Machine-learning estimates, not calculations

| Crystal | Functional | Work of separation [J m-2] |
|---|---|---|
| Pa(101) [I4/mmm]/AuSn₄(001) [Ccce] interface | ML-estimated r2SCAN+rVV10 | 2.5 |
| Ag(100) [Fm3̄m]/CrSb(0001) [P6₃/mmc] interface | ML-estimated r2SCAN+rVV10 | 1.8 |
| In(110) [I4/mmm]/YSi₂(101̄0) [P6/mmm] interface | ML-estimated r2SCAN+rVV10 | 1.2 |
| GaN(101̄0) [P6₃mc]/ZnSiO₃(100) [C2/c] interface | ML-estimated r2SCAN+rVV10 | 2.2 |
| Im-3m Fe(110) on I41/amd Sn(100) | ML-estimated r2SCAN+rVV10 | 2.9 |
| WSi₂(110) [I4/mmm]/Au(110) [Fm3̄m] interface | ML-estimated r2SCAN+rVV10 | 2.7 |
| ScRh₃(110) [Pm3̄m]/InTe(111) [Fm3̄m] interface | ML-estimated r2SCAN+rVV10 | 2.7 |
| Fm-3m Pt(100) on P63/mcm Zr5Si3(10-10) | ML-estimated r2SCAN+rVV10 | 6 |